Estimated by a model fitted to DFT

bcc Li(111)/palmierite-type Ba3P2O8(0001) stack | ML-estimated r2SCAN+rVV10 (remark: this method failed a lab check: work of separation) | work of separation per unit area: 0.69 J m⁻²